Short answer: ML-estimated band-gap energy of CeTl2P1.9Ti0.1S7 is 1.45 eV.
Inset: Cs9Be2Y3ZnSe12; ML-estimated fundamental gap = 3.25 electron-volts.
The ML-estimated a lattice parameter of LiInGe (F-43m) (room temperature) is 6.62 angstroms.
The ML-estimated high-frequency permittivity shown by LaSm3I3Br9 is 4.71.
Summary
Rb6Ti3P2Br24
ML-estimated melting temperature T_m: 790 K
The tabulated ML-estimated band gap of RbSn0.72Pb0.28Br3 is 1.87 eV.
NaMgAsO4 is characterized by a room-temperature ML-estimated direct bandgap of 5.93 electron volts.
The tabulated ML-estimated shear modulus of Mn2.43Fe0.47Ca0.1188Sr0.0012Al1.98Si3O12 is 98 GPa.
If I recall correctly, GaCd2AgTe4 has an ML-estimated band gap energy of 1.1 eV.
props['FeTeO4']['ML-estimated formation enthalpy'] = '-1.4 eV/atom'
The ML-estimated Debye temperature of Rb2PdH6 at room temperature is 176 K.
Students should remember that Hg5I2O4 has an ML-estimated melting point of 793 kelvins.